Machine-learning estimates, not calculations

compound; method; remark; result
Pd3Sn(100)/TbZn(110); ML-predicted r2SCAN+rVV10; -; interface separation energy 3.75 J m⁻²
Rh(001)/B-terminated Ta2B(001) (CuAl2 type); ML-predicted r2SCAN+rVV10; this method has passed no lab check, and failed one on pairs that react; work of interfacial separation per unit area 5.63 J m⁻²
Bi(0001)/RuGa2(001); ML-predicted r2SCAN+rVV10; this method failed a lab check: work of separation; interface separation energy 1.48 J m⁻²
Mo(100)/RbLuSe2(10-14); ML-predicted r2SCAN+rVV10; this method failed a lab check: work of separation; interface separation energy 1.25 J m⁻²
C2/m TiO(201) on P4/mbm Mo3B2(201); ML-predicted r2SCAN+rVV10; -; interface separation energy 2.95 J m⁻²
Ti3InN(100)/PbCl2(100); ML-predicted r2SCAN+rVV10; this method failed a lab check: work of separation; interface separation energy 1.46 J m⁻²
Pd7Se4(010)/HfSi(210); ML-predicted r2SCAN+rVV10; -; interface separation energy 2.64 J m⁻²
Cd(0001)/CeO2(110) (fluorite type); ML-predicted r2SCAN+rVV10; this method failed a lab check: a work of adhesion's change between two substrates; work of interfacial separation per unit area 0.91 J m⁻²
P-6m2 TaN(11-20) on P63/mmc TlInS2(0001); ML-predicted r2SCAN+rVV10; this method failed a lab check: work of separation; interface separation energy 0.97 J m⁻²
Ti(10-11)/TiGa3(001); ML-predicted r2SCAN+rVV10; -; interface separation energy 4.07 J m⁻²
Fd-3m LuIr2(100) on Fm-3m Au(111); ML-predicted r2SCAN+rVV10; -; interface separation energy 2.98 J m⁻²
HfRu(110)/YZn(110); ML-predicted r2SCAN+rVV10; -; interface separation energy 3.06 J m⁻²
Ag3AsSe3(11-20)/Sr4As2O(110); ML-predicted r2SCAN+rVV10; -; interface separation energy 1.41 J m⁻²
ZrRu(110)/NdHg(110); ML-predicted r2SCAN+rVV10; -; interface separation energy 2.7 J m⁻²
Mo3Ge(100)/BaAg5(0001); ML-predicted r2SCAN+rVV10; -; interface separation energy 2.51 J m⁻²
SnSe(100) (Pnma)/AgCuS(001); ML-predicted r2SCAN+rVV10; -; interface separation energy 0.5 J m⁻²
R-3m B(01-12) on Pm-3m Ca3BiN(100); ML-predicted r2SCAN+rVV10; -; interface separation energy 2.08 J m⁻²
CuGaSe2(110)/NdRhO3(100); ML-predicted r2SCAN+rVV10; -; interface separation energy 1.36 J m⁻²
ZnAl2S4(111)/Rb2PtCl6(111); ML-predicted r2SCAN+rVV10; -; interface separation energy 0.72 J m⁻²
Pnma MoGe2(100) on Pmmn Cu3Al(001); ML-predicted r2SCAN+rVV10; -; interface separation energy 2.81 J m⁻²
La(111)/Ta-terminated TaB2(0001) (aluminium diboride type); ML-predicted r2SCAN+rVV10; this method has passed no lab check, and failed one on pairs that react; work of interfacial separation per unit area 3.13 J m⁻²
Pnma P2O5(100) on F-43m AlSb(110); ML-predicted r2SCAN+rVV10; -; interface separation energy 0.25 J m⁻²
Er(0001)/MnTe(10-12); ML-predicted r2SCAN+rVV10; this method failed a lab check: work of separation; interface separation energy 1.86 J m⁻²
Ni3S2(21-31)/FePt(101); ML-predicted r2SCAN+rVV10; -; interface separation energy 2.05 J m⁻²